Estimates, from a fitted model

For each compound: ML-estimated thermal conductivity [W/(cm K)]; ML-estimated highest optical phonon frequency [cm⁻¹]; ML-estimated polycrystalline shear modulus [GPa]; ML-estimated enthalpy of formation from the elements [eV/atom]; ML-estimated linear thermal expansivity [×10⁻⁶ K⁻¹]
BaCo2Se3 = 0.014, 260, 19.3, -0.9, 15.6
Zr2.86N3.5O0.5 = 0.056, 710, 120, -2.0, 8.0
NaNdSe2 = 0.024, 180, 24.0, -1.9, 17.5
Cu3GeAs7 = 0.029, 280, 35.6, -0.06, 9.9
Mo3Se4Cl = 0.029, 350, 28.3, -0.71, 13.7
BTe3Tl = 0.0077, 730, 9.9, -0.07, 19.3
NdCoS2BrCl2 = 0.011, 450, 15.0, -1.5, 17.4
MnCl3 = 0.016, 370, 9.8, -1.3, 27.7
Zn0.5Mn0.5S = 0.050, 330, 24.3, -1.0, 6.9
TmPdSb (F-43m) = 0.031, 170, 47.3, -1.2, 11.4
Cd0.76Be0.24Te = 0.021, 420, 17.8, -0.47, 7.0
SmFe4Bi12 = 0.022, 180, 25.9, -0.04, 17.1
CuCr0.2Sn1.8S4 = 0.012, 360, 25.4, -0.51, 11.8
Ce0.2La0.8 = 0.09, 130, 14.5, -0.03, 6.6
K2Sn(PO3)2 = 0.017, 1100, 17.0, -2.3, 22.5
Sm2Zr2PtO9 = 0.023, 740, 75, -3.2, 7.8
Al0.66B0.34N = 0.22, 1000, 149, -1.4, 4.3
CaCoSiO4 = 0.033, 980, 53, -2.8, 10.4
Ru3Ge5.02Ga1.98 = 0.050, 310, 74, -0.32, 11.5
BeAl1.98Cr0.02O4 = 0.29, 900, 160, -3.4, 7.3
Zr2Fe12Sb7 = 0.030, 280, 51, -0.23, 14.5
Cs3Sb2I6Cl3 = 0.0028, 230, 6.9, -1.2, 35.3
GdBe2Bi2 (P-3m1) = 0.073, 430, 35.1, -0.30, 12.1
SiCu3P7 = 0.039, 530, 55, -0.22, 8.9